Surrogate-model predictions

| formula | theory | remark | W$_{sep}$ [J/m2] |
|---|---|---|---|
| IrGe$_{4}$(0001) on top of SrZn$_{2}$P$_{2}$(0001) | ML-estimated r2SCAN+rVV10 | this method failed a lab check: work of separation | 1.22 |
| MnF$_{2}$(100) on top of tetragonal BaTiO$_{3}$(100) | ML-estimated r2SCAN+rVV10 | - | 0.79 |
| Ca(111) on OsO2(101) (rutile structure) | ML-estimated r2SCAN+rVV10 | this method has passed no lab check, and failed one on pairs that react | 3.07 |
| CaMnO$_{3}$(010) on top of Li$_{3}$N(10-10) | ML-estimated r2SCAN+rVV10 | - | 2.88 |
| NbRh$_{3}$(110) on top of Pd$_{3}$S(001) | ML-estimated r2SCAN+rVV10 | - | 3.84 |
| P6422 TaSi2(10-10) on P6222 NbGe2(10-10) | ML-estimated r2SCAN+rVV10 | - | 4 |
| CaZn$_{2}$P$_{2}$(10-11) on top of PbS(111) | ML-estimated r2SCAN+rVV10 | - | 0.45 |
| Nb$_{2}$AlC(0001) on top of Sr$_{2}$NI(0001) | ML-estimated r2SCAN+rVV10 | this method failed a lab check: work of separation | 0.79 |
| body-centered cubic W(100) on top of ZnGeN$_{2}$(100) | ML-estimated r2SCAN+rVV10 | this method failed a lab check: work of separation | 3.63 |
| C2/m BaBiO3(010) on Pa-3 PtAs2(110) | ML-estimated r2SCAN+rVV10 | - | 1.54 |
| Pm-3m HoHg(110) on Pmc21 ScAlN2(100) [wurtzite (11-20)] | ML-estimated r2SCAN+rVV10 | this method failed a lab check: work of separation | 1.94 |
| HfGe$_{2}$(010) on top of Ca$_{3}$Ti$_{2}$O$_{7}$(100) | ML-estimated r2SCAN+rVV10 | this method failed a lab check: work of separation | 2.35 |
| P-3m1 MgBe2N2(0001) on Cm ScAl3N4(010) [wurtzite (11-20)] | ML-estimated r2SCAN+rVV10 | - | 1.69 |
| TaMoN(001) on top of Ag$_{3}$Sn(001) | ML-estimated r2SCAN+rVV10 | - | 1.3 |
| Cr$_{5}$B$_{3}$(001) on top of SrWO$_{4}$(001) | ML-estimated r2SCAN+rVV10 | this method failed a lab check: work of separation | 2.16 |
| CaAg(111) on top of V$_{8}$N(110) | ML-estimated r2SCAN+rVV10 | - | 2.26 |